Surrogate-model predictions (not calculations):

Within ML-DFT (r2SCAN), Sr3Li4Co2B18 (R-3m) is found to have a formation energy from the elements of -0.29 eV per atom.
Within ML-DFT (r2SCAN), hexagonal Tl6MnP2 (P-62m) is found to have a formation energy from the elements of -0.01 eV per atom.
monoclinic C7H3KN2O6 (C2/c) was studied in ML-r2SCAN+rVV10, where its formation energy from the elements equals -0.44 eV per atom.
Within ML-r2SCAN+rVV10, trigonal NiCoMnLu4B7N7PoS7Cl6 (P3) is found to have a formation energy from the elements of -1.56 eV per atom.